At the ML-r2SCAN meta-GGA level, tetragonal TaAu3Zn2 (#123) shows a lowest plasma frequency ωp of 5.61 eV.
At the ML-r²SCAN+rVV10 level, rhombohedral Zr8Sr3 (#166) shows a lowest plasma frequency ωp of 1.51 eV.
According to ML-r2SCAN meta-GGA, tetragonal La2Zn (#139) has a lowest plasma frequency ωp of 2.99 eV.
According to ML-r2SCAN meta-GGA, tetragonal Ti3Mn2Mg (#123) has a lowest plasma frequency ωp of 2.19 eV.